The numbers that follow are not calculations or measurements: all are machine-learned estimates of what the specified method would give. Some random noise has been added.

Checked the surrogate HSE06 binding energy (positive if they attract) (between neutral defects) for the strontium-vacancy pair (Sr_Ge–v_Si) in zincblende Si0.5Ge0.5 (ordered arrangement of the alloy atoms) and got about 3.30 eV.
Within the surrogate HSE06 approximation, the binding energy Eb (neutral defects, isolated defects minus complex) for a Pd–vacancy defect pair (PdIn–VAs) in CuAu-I ordered As₂GaIn (alloy with ordered site occupancy) takes the value about 0.6 eV.
At the surrogate HSE06 level, the complex binding energy for neutral defects (energy released on pairing) for a Mn–Cl defect pair (Mn(Mg)–Cl(O)) in rock-salt magnesium oxide is about 1.86 eV.
In surrogate r2SCAN, the segregation energy (dopant energy at the best interface site minus that inside the semiconductor) associated with substitutional S on the Si site at the plane of contact between Pb and Si(110) (remark: an idealized interface) is -2.3 eV.
Checked the surrogate r2SCAN work of separation (relaxed separated slabs minus the joined interface, per unit area, with the impurity on its preferred side) for Bi(0001) on Sc-terminated ScB₂(0001) (aluminium diboride type) with an amount of Cr equivalent to 1 ML where the two meet (remark: not checked against measurements) and got 2.0 J/m2.
The short answer is that the surrogate HSE06 E_bind for neutral defects (isolated defects minus complex) for the Bi_O-B_Ce complex in ceria (CeO2) (Fm-3m) is 4.5 eV.
